Properties predicted by machine learning for known or invented materials (not calculations)

Compound, Symmetry, Functional, Remark, Result
Sr21Al3B12P6N23, P-1, ML-r2SCAN, -, predicted VBM–CBM gap 1.92 eV
Pm-3m TmTl(111)/R-3m Bi2Se3(0001) stack, -, ML-r2SCAN+rVV10 with HSE06 band edges, this method failed a lab check; 4f levels left out, electron injection barrier -0.62 eV
Tb3NdNi24As14, Fmmm, "ML-r2SCAN, quasi-harmonic to first order", -, direction-averaged linear expansion coefficient αL(300 K) computed with the r2SCAN functional 13.0 ×10⁻⁶ K⁻¹
amorphous As80La20 oxynitride with 37% N, -, ML-r2SCAN, a learned potential made the glass, formation energy E_f -1.60 eV per atom